Estimates for ideal, clean interfaces

Ag (100) grown on AgGaS2 (103)
functional: ML-r2SCAN+rVV10
remark: this method failed a lab check: work of separation
separation work: 1.07 J/m²

R-3m KErS2(0001) on P-6m2 InSe(0001)
functional: ML-r2SCAN+rVV10
separation work: 0.24 J/m²

P4/mbm Ta3B2(110) on Pnma SrZnO2(001)
functional: ML-r2SCAN+rVV10
remark: this method failed a lab check: work of separation
separation work: 2.75 J/m²

I41/a HfGeO4(001) on Fm-3m Tl2PtCl6(111)
functional: ML-r2SCAN+rVV10
separation work: 0.29 J/m²

P6/mmm ThIr5(10-10) on P6/mmm LaCu2(10-11)
functional: ML-r2SCAN+rVV10
separation work: 3.84 J/m²

Nd (0001) grown on MgAu (110)
functional: ML-r2SCAN+rVV10
separation work: 2.08 J/m²

V5Si3 (100) grown on Mo3Si (100)
functional: ML-r2SCAN+rVV10
separation work: 5.25 J/m²

Ti(0001) on Pt-ended PtCoO2(0001) (delafossite structure)
functional: ML-r2SCAN+rVV10
remark: this method has passed no lab check, and failed one on pairs that react
ideal work of separation (W_sep): 7.88 J/m²

P-3m1 PtTe2(0001) on I41md NbAs(101)
functional: ML-r2SCAN+rVV10
separation work: 1 J/m²

YGe3 (010) grown on AlInAs2 (112) [zincblende (110)]
functional: ML-r2SCAN+rVV10
remark: this method failed a lab check: work of separation
separation work: 1.47 J/m²

TaRu (101) grown on Nb2AlC (10-10)
functional: ML-r2SCAN+rVV10
separation work: 3.61 J/m²

Cu (001)/layered boron nitride-structured BN (0001) stack
functional: ML-r2SCAN+rVV10
remark: this method failed its lab check
ideal work of separation (W_sep): 0.44 J/m²